ML-r²SCAN predicts that Al alloyed with F (T = 700 K) has a free energy of grain boundary segregation of -0.7 eV.

ML-r²SCAN predicts that Ir alloyed with C (T = 600 K) has a free energy of grain boundary segregation of -1.2 eV.

ML-r²SCAN predicts that Ga in Co at 400 K has a free energy of grain boundary segregation of -0.2 eV.

ML-r²SCAN gives Co alloyed with B (T = 500 K) a free energy of grain boundary segregation of -1.5 eV.

ML-r²SCAN gives Sn solute in hcp Co at 900 K a free energy of grain boundary segregation of -0.6 eV.

ML-r²SCAN gives Ca in Rh at 600 K a free energy of grain boundary segregation of -1.2 eV.

ML-r²SCAN predicts that Al alloyed with La (T = 500 K) has a free energy of grain boundary segregation of -1.8 eV.

ML-r²SCAN predicts that Cu alloyed with Sb (T = 650 K) has a free energy of grain boundary segregation of -0.7 eV.

ML-r²SCAN gives Te solute in hcp Co at 750 K a free energy of grain boundary segregation of -0.8 eV.

ML-r²SCAN predicts that Pt alloyed with Fe (T = 900 K) has a free energy of grain boundary segregation of 0.1 eV.

ML-r²SCAN predicts that Ir in Mo at 500 K has a free energy of grain boundary segregation of -1.3 eV.

ML-r²SCAN predicts that S solute in hcp Co at 550 K has a free energy of grain boundary segregation of -1.0 eV.